Output of a DFT surrogate for possibly hypothetical materials:

ML-GGA-PBEsol gives triclinic Th2AlC (P1) an elastic modulus of 99 GPa.
ML-r²SCAN gives triclinic CuIn2TeS3 (P1) an elastic modulus of 33.0 GPa.